Formula	Symmetry	Theory	Estimated energy band gap [eV]
Tl2CoCl4	P21/m	ML-HSE06	4.10